Estimated by a model fitted to DFT

Calculations on a cubic CoAl(110)/orthorhombic ZrPtGe(101) stack with ML-predicted r²SCAN+rVV10 yield a work of separation of 3.64 J/m2.

Calculations on a hexagonal Mo2GaC(0001)/hexagonal YCu5(10-10) stack with ML-predicted r²SCAN+rVV10 yield a work of separation of 3.68 J/m2.

With ML-predicted r²SCAN+rVV10, we obtain for Pm-3m FeNi3(110) on P63/mmc PdTe(10-10) a work of separation of 2.46 J/m2.

With ML-predicted r²SCAN+rVV10, we obtain for a cubic Mo3Ge(111)/hexagonal Hf2S(10-10) stack a work of separation of 3.09 J/m2.

Calculations on a cubic HfRu(110)/hexagonal YSF(10-10) stack with ML-predicted r²SCAN+rVV10 (remark: this method failed a lab check: work of separation) yield a work of separation of 1.44 J/m2.

Calculations on a body-centered cubic Nb(110)/orthorhombic Cu3Sn(001) stack with ML-predicted r²SCAN+rVV10 yield a work of separation of 3.1 J/m2.

With ML-predicted r²SCAN+rVV10, we obtain for a cubic AlSb(111)A/cubic CdS(111)A stack a work of separation of 1.18 J/m2.

Calculations on a columbite-type CaNb2O6(010)/cubic ZrO2(110) stack with ML-predicted r²SCAN+rVV10 yield a work of separation of 1.96 J/m2.

With ML-predicted r²SCAN+rVV10, we obtain for a cubic LaNi2(110)/antifluorite K2S(110) stack (remark: this method failed a lab check: work of separation) a work of separation of 0.96 J/m2.

With ML-predicted r²SCAN+rVV10, we obtain for Ce(111)/Zr-terminated CaZrO3(010) (remark: this method failed a lab check: a work of adhesion's change between two substrates) a work of separation of 1.75 J/m2.

Calculations on F-43m BeS(111)B on P-3m1 CaZn2As2(0001) with ML-predicted r²SCAN+rVV10 yield a work of separation of 1.04 J/m2.

Calculations on a rhombohedral B6As(10-11)/cubic RbH(110) stack with ML-predicted r²SCAN+rVV10 yield a work of separation of 1.25 J/m2.

With ML-predicted r²SCAN+rVV10, we obtain for an orthorhombic V3B4(112)/hexagonal Ti2GaC(0001) stack a work of separation of 5.13 J/m2.

With ML-predicted r²SCAN+rVV10, we obtain for a cubic Pd13Te3(111)/hexagonal TiB2(0001) stack a work of separation of 4.77 J/m2.

Calculations on R-3m RbLuS2(0001) on Pmn21 Ag3PS4(100) with ML-predicted r²SCAN+rVV10 yield a work of separation of 0.46 J/m2.

Calculations on a D0a Cu3Al(100)/tetragonal Fe2B(211) stack with ML-predicted r²SCAN+rVV10 yield a work of separation of 3.38 J/m2.